# Approximate values from a learned model for materials that may not exist

TiCs4O4 in #82, Cs vacancy migration, ion charge: 1, path: the easiest | ML-r2SCAN on a learned potential's paths | migration energy 0.3 eV
In3ScY2Se6 in #12, interstitial In diffusion, ion charge: 2, path: the easiest | ML-r2SCAN on a learned potential's paths | migration energy 0.4 eV
ZnIrZrSc in #216, interstitial Ir diffusion, path: the easiest | ML-r2SCAN on a learned potential's paths | migration energy 0.8 eV
AlNaRb2O3 in #2, O vacancy migration, ion charge: -2, path: the easiest | ML-r2SCAN on a learned potential's paths | migration energy 0.7 eV